ML estimates for materials that may not exist (not first-principles results)

[ML-r²SCAN] La2Ta3PtP4 in P-4m2, #115: plasma energy = 3.0 eV
[ML-r2SCAN+rVV10 with HSE06 band edges] Tl(0001) deposited on BaO-terminated BaTiO3(001): n-SBH = 1.5 eV
[ML-r²SCAN] Au4InP10 in R3m, #160: predicted Eg = 0.0 eV
[ML-r2SCAN+rVV10 with HSE06 band edges] P63/mmc Mg(0001) on P-4m2 AlGaP2(112) [zincblende (110)] (remark: this method failed a lab check): n-SBH = 0.9 eV
[ML-r2SCAN with HSE06 band edges] ScAg on O-terminated diamond(110) (remark: this method failed a lab check): n-SBH = 3.5 eV
[ML-r²SCAN] Rb2LiNbS4 in Fddd, (001) surface: surface energy γ = 0.1 J/m2
[ML-HSE] Ba3MgTa4O12 in Im-3 (remark: without LO-TO splitting): highest phonon wavenumber at q = 0 (without LO–TO splitting) = 717 cm-1
[ML-HSE] V2O5 in I-42d, #122: predicted Eg = 3.0 eV